Rough figures, taken from calculations and perturbed at random.

For the interfacial work of separation for NiAl(110)/W-ended W2B(001), the approximate r2SCAN+rVV10 value is 4.1 J/m2.
When P4/mmm TaRu(101) on Fm-3m ZrO2(111) (remark: this method failed a lab check: work of separation) is treated with approximate r2SCAN+rVV10, the interfacial work of separation is about 2.50 J/m2.
The approximate r2SCAN+rVV10 prediction for the interfacial work of separation of TbHg(110) [Pm-3m] deposited on As2Se3(010) [P21/c] (remark: this method failed a lab check: work of separation) is about 2.00 J/m2.
What does approximate r2SCAN+rVV10 give for the interfacial work of separation of HfN(100) [Fm-3m] deposited on BaAg5(10-10) [P6/mmm]? 1.42 J/m2.
Turning to Ru2Si(100) [Pnma] deposited on Al2O3(0001) [R-3c] (remark: this method failed a lab check: work of separation), the approximate r2SCAN+rVV10 interfacial work of separation amounts to 2.0 J/m2.
